Surrogate-model predictions for real and hypothetical materials.

Q: What does ML-r²SCAN give for Cs8Na8TaNb7Ag8S32 (space group P-1)?
A: The predicted min. direct gap is 2.17 eV.

Q: What does ML-r2SCAN+U give for Li$_{3}$Cu$_{2}$SbO$_{6}$ (space group C2/m)?
A: The largest sphere-integrated spin magnetic moment is 0.73 μ_B.

Q: What does ML-r²SCAN give for Nb3B2Ge (space group P63/mmc)?
A: The interband imaginary permittivity ε″ at 2 eV is 20.3.

Q: What does ML-PBEsol+U give for VTiRuO$_{6}$ (space group P4$_{2}$nm)?
A: The maximum piezoelectric strain constant in shear is 6.7 pC/N.

Task: estimate the ML-r²SCAN result for La2Mg2Ga (space group C2/c).
Answer: density 4.75 g/cm³

Q: What does ML-r²SCAN give for Ra$_{3}$CrPu$_{2}$O$_{9}$ (space group Imm2)?
A: The effective mass of electrons along the crystallographic c axis is 15.2 m0.

Q: What does ML-r²SCAN give for PdP2O6 (space group P-31m)?
A: The vibrational Helmholtz energy A$_{vib}$ at 298 K is 82 meV/atom.

Task: estimate the ML-r2SCAN+rVV10 result for CsCl-type SmRh(100) grown on rock-salt magnesium oxide (100), lattice match 2.
Answer: interface dipole potential step ΔV 1.53 eV